Surrogate-model predictions

ML-estimated HSE06 run on HfSiO4 [I41/amd], complex formed by an Al dopant on a Hf site and an Ag dopant on a Si site (Al_Hf–Ag_Si) (remark: shallow levels aren't counted) finished: (1+/0) CTL above the VBM = 0.47 eV
ML-estimated HSE06 run on beta-Ga2O3 [C2/m], complex formed by a Se dopant on an O site and a Hf dopant on a Ga site (Se_O–Hf_Ga) (remark: shallow levels aren't counted) finished: (3+/1+) CTL above the VBM = 1.13 eV
ML-estimated HSE06 run on rutile (TiO2), complex formed by a W dopant on a Ti site and a F dopant on an O site (W_Ti–F_O) (remark: shallow levels aren't counted) finished: (1+/0) CTL above the VBM = 3.12 eV
ML-estimated HSE06 run on AlN, complex formed by the C interstitial and a Cl dopant on a N site (C_i–Cl_N) (remark: shallow levels aren't counted) finished: (2+/1+) CTL above the VBM = 2.08 eV
ML-estimated HSE06 run on HfZrO4 [Pc], Ga on Hf's site next to P on O's site, an ordered alloy (remark: shallow levels aren't counted) finished: (4+/2+) CTL above the VBM = 2.38 eV
estimated HSE06 run on alpha-Al2O3, complex formed by a Se dopant on an O site and a C dopant on an Al site (Se_O–C_Al) (remark: shallow levels aren't counted) finished: acceptor ionization energy (0/1−) = 5.07 eV
surrogate HSE06 run on monoclinic HfO2, complex formed by the F interstitial and the Be interstitial (F_i–Be_i) (remark: shallow levels aren't counted) finished: (1+/1−) CTL above the VBM = 4.65 eV
ML-HSE06 run on zinc-blende ZnS [F-43m], complex formed by a Mn dopant on a Zn site and a Mg dopant on a Zn site (Mn_Zn–Mg_Zn) (remark: shallow levels aren't counted) finished: acceptor ionization energy (0/1−) = 2.7 eV
ML-HSE06 run on A-La2O3, complex formed by a Nb dopant on a La site and a Cl dopant on an O site (Nb_La–Cl_O) (remark: shallow levels aren't counted) finished: (3+/2+) CTL above the VBM = 3.52 eV
ML-estimated HSE06 run on monoclinic ZrO2 [P21/c], complex formed by a Nb dopant on a Zr site and a Ba dopant on a Zr site (Nb_Zr–Ba_Zr) (remark: shallow levels aren't counted) finished: (1+/1−) CTL above the VBM = 1.43 eV
ML-estimated HSE06 run on 4H-SiC, complex formed by a P dopant on a Si site and a Co dopant on a Si site (P_Si–Co_Si) (remark: shallow levels aren't counted) finished: acceptor ionization energy (0/1−) = 1.6 eV
ML-predicted HSE06 run on 2H-WSe2 [P63/mmc], complex formed by a Ta dopant on a W site and a Mn dopant on a W site (Ta_W–Mn_W) (remark: shallow levels aren't counted) finished: acceptor ionization energy (0/1−) = 0.99 eV
ML-HSE06 run on α-quartz SiO2 [P3221], Ga on Si's site next to Zn on Si's site (remark: shallow levels aren't counted) finished: (1−/2−) CTL above the VBM = 2.88 eV
estimated HSE06 run on bixbyite In2O3 [Ia-3], complex formed by a Ti dopant on an In site and a Mo dopant on an In site (Ti_In–Mo_In) (remark: shallow levels aren't counted) finished: (3+/2+) CTL above the VBM = 2.07 eV